Estimates, from a fitted model

For each compound: ML-estimated C12 [GPa]; ML-estimated formation enthalpy [eV atom⁻¹]
Ca2Tl: 22.7, -0.42
HfSi2O6: 80, -3.40
HfTaV: 94, -0.06
Ta0.6Mo0.4 (Im-3m): 167, -0.17
Rb2AgBiI0.03Br5.97: 18.3, -1.22
Cu0.92Au0.08: 122, -0.02
HoNi2B2O: 125, -1.19
ZrSn3: 65, -0.45